Estimates for ideal, clean interfaces

Calculations on CaTi2O4(001) with a Nb3B2(100) overlayer with ML-r2SCAN+rVV10 yield a W_sep of 2 J/m2.
With ML-r2SCAN+rVV10, we obtain for TiS2(0001) with a CrI3(0001) overlayer a W_sep of 0.3 J/m2.
With ML-r2SCAN+rVV10, we obtain for Sr2Ge(100) with a Ho(0001) overlayer (remark: this method failed a lab check: work of separation) a W_sep of 1.4 J/m2.
Calculations on CoAl(110)/Mo-terminated SrMoO3(001) (cubic perovskite type) with ML-r2SCAN+rVV10 (remark: this method has passed no lab check, and failed one on pairs that react) yield a W_sep of 2.2 J/m2.
With ML-r2SCAN+rVV10, we obtain for ZnSe(110) with a Pd4S(100) overlayer (remark: this method failed a lab check: work of separation) a W_sep of 1.5 J/m2.
Calculations on P42/mnm RuO2(100) on Imma BaAg2(121) with ML-r2SCAN+rVV10 yield a W_sep of 2.1 J/m2.
Calculations on P6222 NbGe2(10-10) on I4/m Nb5Se4(100) with ML-r2SCAN+rVV10 yield a W_sep of 1.3 J/m2.
With ML-r2SCAN+rVV10, we obtain for SnSe(100) [Pnma] with a LuMg(111) overlayer (remark: this method failed a lab check: work of separation) a W_sep of 2.2 J/m2.
With ML-r2SCAN+rVV10, we obtain for Au(111)/Al-terminated Ti2AlN(0001) (211 MAX type) (remark: this method has passed no lab check, and failed one on pairs that react) a W_sep of 3.3 J/m2.
Calculations on YPt3(111) with a TiRu(111) overlayer with ML-r2SCAN+rVV10 yield a W_sep of 3.8 J/m2.
Calculations on CaZn2P2(10-11) with an Ag2F(01-11) overlayer with ML-r2SCAN+rVV10 (remark: this method failed a lab check: work of separation) yield a W_sep of 1.1 J/m2.
Calculations on Bi2O3(10-1) with a Ga2AsP(001) [zincblende (100)] overlayer with ML-r2SCAN+rVV10 yield a W_sep of 0.8 J/m2.
Calculations on Cu3TaTe4(100) with a Sr3As4(110) overlayer with ML-r2SCAN+rVV10 yield a W_sep of 0.9 J/m2.
With ML-r2SCAN+rVV10, we obtain for RuAl2(101) with a TlF(100) overlayer a W_sep of 0.6 J/m2.
With ML-r2SCAN+rVV10, we obtain for BiOF(001) with a TaMoN(001) overlayer (remark: this method failed a lab check: work of separation) a W_sep of 1 J/m2.
With ML-r2SCAN+rVV10, we obtain for Hf5Te4(110) with a TiAl(001) overlayer a W_sep of 2.3 J/m2.
With ML-r2SCAN+rVV10, we obtain for Al(001)/C-terminated Ti3AlC(111) (antiperovskite type) (remark: this method has passed no lab check, and failed one on pairs that react) a W_sep of 3.3 J/m2.
Calculations on Pt2Si(100) with a LaRh(010) overlayer with ML-r2SCAN+rVV10 yield a W_sep of 2.7 J/m2.
Calculations on TaRuSb(100) with a Sc3InN(110) overlayer with ML-r2SCAN+rVV10 (remark: this method failed a lab check: work of separation) yield a W_sep of 2.2 J/m2.
With ML-r2SCAN+rVV10, we obtain for LaH2(110) with an In(001) overlayer a W_sep of 1.3 J/m2.
With ML-r2SCAN+rVV10, we obtain for Co(0001) on LaInO3(100) (orthorhombic perovskite structure) (remark: this method failed a lab check: a work of adhesion's change between two substrates) a W_sep of 1.9 J/m2.
Calculations on Zr5Te6(10-11) with an Y2C3(110) overlayer with ML-r2SCAN+rVV10 yield a W_sep of 1.4 J/m2.
Calculations on YSe(100) with a Ni3Si(111) overlayer with ML-r2SCAN+rVV10 yield a W_sep of 2.3 J/m2.
With ML-r2SCAN+rVV10, we obtain for Ag(110) with a Ti5Si3(10-10) overlayer a W_sep of 3 J/m2.
With ML-r2SCAN+rVV10, we obtain for Ir(111) on LaInO3(100) (orthorhombic perovskite structure) (remark: this method failed a lab check: a work of adhesion's change between two substrates) a W_sep of 1.8 J/m2.
Calculations on Zr(0001) with a Cu3Sn(021) overlayer with ML-r2SCAN+rVV10 yield a W_sep of 3.2 J/m2.
Calculations on NaErS2(10-11) with a TaN(10-11) [P-6m2] overlayer with ML-r2SCAN+rVV10 (remark: this method failed a lab check: work of separation) yield a W_sep of 1.8 J/m2.
With ML-r2SCAN+rVV10, we obtain for CaMg2As2(10-11) with a TlErS2(0001) overlayer a W_sep of 0.3 J/m2.
Calculations on Ca4P2O(110) with a CaTi2O4(021) overlayer with ML-r2SCAN+rVV10 (remark: this method failed a lab check: work of separation) yield a W_sep of 1.6 J/m2.
With ML-r2SCAN+rVV10, we obtain for Ba2ZnAs2(110) with a TiSi(001) overlayer (remark: this method failed a lab check: work of separation) a W_sep of 1.1 J/m2.
With ML-r2SCAN+rVV10, we obtain for FeP2(001) with a CuBS2(103) overlayer a W_sep of 1.3 J/m2.
With ML-r2SCAN+rVV10, we obtain for Cmcm TiSi2(021) on P21/m TaS3(10-1) a W_sep of 0.9 J/m2.